We used a machine-learned model to estimate what the named method would give for every value below; these are not calculations or measurements. Some random noise has been added.

Our estimated r2SCAN+rVV10 estimate of the relaxed work of separation for W(110)/rock salt-type TaN(110) with F at a dose of 1.2e15 cm^-2 between film and substrate (remark: this method has passed no lab check, and failed one on pairs that react) is 0.61 J/m2.
The predicted relaxed separation work (lower of the values for leaving the impurity on the film or on the substrate) for Pd(001) deposited over 0.21 ML of C on YTaO4(010) (M′-fergusonite structure) (remark: this method failed a lab check: a work of adhesion's change between two substrates), using estimated r2SCAN+rVV10, is about 0.7 J/m2.
As for an interface holding 4.9 atoms/nm² of Si between Mo(110) and TaN-ended ε-Fe2N-type Ta2N(11-21) (remark: this method has passed no lab check, and failed one on pairs that react), the work of separation (relaxed, with the impurity staying on whichever surface gives the lower energy) with estimated r2SCAN+rVV10 comes out at 3.5 J/m2.
Using estimated r2SCAN+rVV10, we find that the impurity-modified work of separation for an overlayer of Pd(111) on MoB(112) (α-MoB structure) with 5.2 Si atoms per square nanometre at the buried interface (remark: this method has passed no lab check, and failed one on pairs that react) is 2.9 J/m2.
The estimated r2SCAN+rVV10 value of the relaxed separation energy per unit area for Rh(111) bonded to SiO2(101) (α-cristobalite structure) with O impurities at 1.3e15 cm⁻² in between (remark: this method failed a lab check: a work of adhesion's change between two substrates) is 0.5 J/m2.
With exchange and correlation described by estimated r2SCAN+rVV10, the separation energy per unit area (after relaxation, impurity kept on the side that minimizes the energy) for Ni(001) on delafossite-type PtCoO2(01-12) with H at an areal density of 10.9 nm^-2 between them (remark: this method has passed no lab check, and failed one on pairs that react) is 2.2 J/m².
Method: estimated r2SCAN; property: relaxed adhesion energy (work per area to split the interface, minimized over which surface keeps the impurity); structure: Ru(0001) deposited over N at 1/2 monolayer coverage on MoO2(010) (tugarinovite structure) (remark: not checked against measurements); value: about 0.7 J/m².
Here the interfacial work of separation for TiO2-ended SrTiO3(001) (cubic perovskite structure) covered first with 4.1e14 H atoms per square centimetre and then with Na(110) (remark: not checked against measurements) is given by estimated r2SCAN as 1.7 J/m2.
In this work, the separation energy per unit area (after relaxation, impurity kept on the side that minimizes the energy) for the NiAl(110)/MnP-type NiSi(111) boundary decorated with 4.4 atoms of B per square nanometre (remark: not checked against measurements) at the estimated r2SCAN level is about 2.5 J/m².
In the estimated r2SCAN description of Cr(110) bonded to matlockite-type LaOBr(001) with an amount of F equivalent to 0.88 ML in between (remark: not checked against measurements), the work of separation is 0.1 J/m2.
For a film of TiAl(101) on tetragonal zirconia-type HfO2(001) with N impurities at 5.2e14 cm⁻² at the interface (remark: not checked against measurements), the impurity-modified work of separation at the estimated r2SCAN level of theory is about 1.58 J/m².
The value we adopt for the estimated r2SCAN+rVV10 work of separation (relaxed separated slabs minus the joined interface, per unit area, with the impurity on its preferred side) of Sr(111) deposited over an amount of Cl equivalent to 0.71 ML on Al-ended V2AlC(0001) (211 MAX structure) (remark: this method has passed no lab check, and failed one on pairs that react) is about 1.50 J/m².
The estimated r2SCAN data give the relaxed interfacial work of separation for Mo(110) on SiO2(0001) (quartz structure) with F at a dose of 9.7e14 cm^-2 between them (remark: not checked against measurements) as about 0.1 J/m2.
The estimated r2SCAN number for the relaxed film-substrate work of separation of the Rh(001)/In2O3(110) (bixbyite structure) interface with 7.6 Cl atoms per square nanometre (remark: not checked against measurements) is about 0.1 J/m2.
The predicted relaxed adhesion energy (work per area to split the interface, minimized over which surface keeps the impurity) for the Nb(110)/Si-ended La2SiO5(010) (X1 oxyorthosilicate structure) stack with 3.2 atoms/nm² of Cl between the layers (remark: not checked against measurements), using estimated r2SCAN, is about 0.0 J/m2.
This section concerns the Tl(0001)/rock salt-type TiC(001) interface after the addition of 6.7 atoms of O per square nanometre (remark: not checked against measurements), whose work of separation (relaxed separated slabs minus the joined interface, per unit area, with the impurity on its preferred side) in estimated r2SCAN is 0.4 J/m2.
Note on the interface between NiAl(110) and ζ-Fe2N-type Mo2C(111) containing N at an areal density of 11.2 nm^-2 (remark: this method has passed no lab check, and failed one on pairs that react): relaxed film-substrate work of separation with estimated r2SCAN+rVV10 is 2.33 J/m².
